Machine-learning estimates, not calculations

- R-3m Ti5Al2C3(0001) on Fm-3m HfB12(111): estimated r2SCAN+rVV10 work of separation W<sub>sep</sub> 8.4 J/m2
- Cmcm LaRh(001) on I4mm Pb2ZrTiO6(110) [perovskite (100)]: estimated r2SCAN+rVV10 (remark: this method failed a lab check: work of separation) work of separation W<sub>sep</sub> 2.1 J/m2